Task: estimate the ML-DFT (r2SCAN) result for a (01-1)-oriented Hf3Y4O12 surface (P-1, triclinic) (from the bulk band edges).
Answer: electron affinity (EA) 1.56 eV

Task: estimate the ML-hybrid DFT (HSE06) result for a (010)-oriented TiZnSc2O6 surface (P21/c, monoclinic) (from the bulk band edges).
Answer: electron affinity (EA) 3.11 eV

Task: estimate the ML-hybrid DFT (HSE06) result for a (001)-oriented Ti3ZrCa4O12 surface (P4/mmm, tetragonal) (from the bulk band edges).
Answer: electron affinity (EA) 2.43 eV

Task: estimate the ML-r²SCAN+U result for the (101) surface of LiVO(AsO4) (Pnma) (from the bulk band edges).
Answer: electron affinity (EA) 4.01 eV